Estimated by a model fitted to DFT

cubic Ca(111) with a tetragonal TiAl3(001) overlayer | ML-r²SCAN+rVV10 | ideal work of separation (W_sep): 1.9 J m⁻²
tetragonal CuGaSe2(101) with a cubic AlAs(110) overlayer | ML-r²SCAN+rVV10 | ideal work of separation (W_sep): 0.7 J m⁻²
D8m W5Si3(101) with a monoclinic Pt6Si5(001) overlayer | ML-r²SCAN+rVV10 | ideal work of separation (W_sep): 3.5 J m⁻²
Cmcm TiSi2(001) on P42/mnm MnF2(110) | ML-r²SCAN+rVV10 (remark: this method failed a lab check: work of separation) | ideal work of separation (W_sep): 0.9 J m⁻²
tetragonal SrMoO4(101) with a face-centered cubic Rh(100) overlayer | ML-r²SCAN+rVV10 (remark: this method failed a lab check: work of separation) | ideal work of separation (W_sep): 0.9 J m⁻²
I4mm BaSrTi2O6(110) [perovskite (100)] on F-43m AlAs(110) | ML-r²SCAN+rVV10 | ideal work of separation (W_sep): 1 J m⁻²
Ta-ended TaN(0001) (ε-TaN type) with a Sr(111) overlayer | ML-r²SCAN+rVV10 (remark: this method has passed no lab check, and failed one on pairs that react) | separation work: 2.7 J m⁻²
C2/m TaAs2(10-1) on P-62m Pd2Si(0001) | ML-r²SCAN+rVV10 | ideal work of separation (W_sep): 1.8 J m⁻²
orthorhombic Sr3P4(100) with a L12 ThRh3(100) overlayer | ML-r²SCAN+rVV10 (remark: this method failed a lab check: work of separation) | ideal work of separation (W_sep): 4.3 J m⁻²
tetragonal NbRu(101) with a B2 PrCd(111) overlayer | ML-r²SCAN+rVV10 | ideal work of separation (W_sep): 2.8 J m⁻²
hexagonal WN(10-12) with a rhombohedral Ni3Se2(11-20) overlayer | ML-r²SCAN+rVV10 | ideal work of separation (W_sep): 4.1 J m⁻²
VSi-ended A15-structured V3Si(001) with an Os(0001) overlayer | ML-r²SCAN+rVV10 (remark: this method has passed no lab check, and failed one on pairs that react) | separation work: 5.9 J m⁻²
orthorhombic Pd3S(001) with an orthorhombic Ta3S2(010) overlayer | ML-r²SCAN+rVV10 | ideal work of separation (W_sep): 1.5 J m⁻²
TiSi2(010) (C49 type) with a Nb(110) overlayer | ML-r²SCAN+rVV10 (remark: this method has passed no lab check, and failed one on pairs that react) | separation work: 4 J m⁻²
rock salt-structured NbC(110) with a Rh(111) overlayer | ML-r²SCAN+rVV10 (remark: this method has passed no lab check, and failed one on pairs that react) | separation work: 4.9 J m⁻²
body-centered cubic V(100) with an AlB2-type ThNi2(10-10) overlayer | ML-r²SCAN+rVV10 | ideal work of separation (W_sep): 5 J m⁻²
cubic K2PdCl6(111) with an α-W(110) overlayer | ML-r²SCAN+rVV10 (remark: this method failed a lab check: work of separation) | ideal work of separation (W_sep): 1.8 J m⁻²
monoclinic HfS3(001) with a cubic NiAl(110) overlayer | ML-r²SCAN+rVV10 (remark: this method failed a lab check: work of separation) | ideal work of separation (W_sep): 0.8 J m⁻²
rutile-type IrO2(101) with a NaCl-type TbAs(100) overlayer | ML-r²SCAN+rVV10 | ideal work of separation (W_sep): 2.3 J m⁻²
rhombohedral AlF3(10-11) with an orthorhombic SrCaGe(100) overlayer | ML-r²SCAN+rVV10 | ideal work of separation (W_sep): 1 J m⁻²
t-HfO2(100) with an orthorhombic Ag3Sn(100) overlayer | ML-r²SCAN+rVV10 (remark: this method failed a lab check: work of separation) | ideal work of separation (W_sep): 0.8 J m⁻²
R-3c Ba3W2O9(01-12) on Cmc21 BaZnF4(010) | ML-r²SCAN+rVV10 | ideal work of separation (W_sep): 0.7 J m⁻²
rhombohedral TlBiTe2(0001) with an α-Tl(0001) overlayer | ML-r²SCAN+rVV10 (remark: this method failed a lab check: work of separation) | ideal work of separation (W_sep): 0.5 J m⁻²
Pm-3m NiAl(111) on P6/mmm VB2(10-12) | ML-r²SCAN+rVV10 | ideal work of separation (W_sep): 4 J m⁻²
rhombohedral RbSmO2(0001) with a zircon-type TbPO4(100) overlayer | ML-r²SCAN+rVV10 | ideal work of separation (W_sep): 0.5 J m⁻²
fcc Cu(100) with a tetragonal TaTe4(110) overlayer | ML-r²SCAN+rVV10 | ideal work of separation (W_sep): 1.4 J m⁻²
Cmcm ZrSi(111) on I-42d MgGeP2(110) | ML-r²SCAN+rVV10 (remark: this method failed a lab check: work of separation) | ideal work of separation (W_sep): 1.7 J m⁻²
rhombohedral KLaTe2(01-12) with a rhombohedral KErTe2(10-14) overlayer | ML-r²SCAN+rVV10 | ideal work of separation (W_sep): 0.5 J m⁻²
hexagonal InN(0001)B with a β-Mg2Si(111) overlayer | ML-r²SCAN+rVV10 | ideal work of separation (W_sep): 1.9 J m⁻²
cubic MgAu(100) with a L12-ordered CuAu3(100) overlayer | ML-r²SCAN+rVV10 | ideal work of separation (W_sep): 2.7 J m⁻²
trigonal Ge2As2Te5(0001) with a CsCl-type VTc(111) overlayer | ML-r²SCAN+rVV10 (remark: this method failed a lab check: work of separation) | ideal work of separation (W_sep): 2.5 J m⁻²
monoclinic Co2Al9(101) with a L12-ordered CuAu3(110) overlayer | ML-r²SCAN+rVV10 | ideal work of separation (W_sep): 3 J m⁻²